* ordered BeSn0.5Si0.5As2 (space group I-4, No. 82), oxygen substitutional on arsenic: ML-r2SCAN with HSE06 band edges (remark: further charges may be stable) transition level above valence band (0/-1) 0.55 eV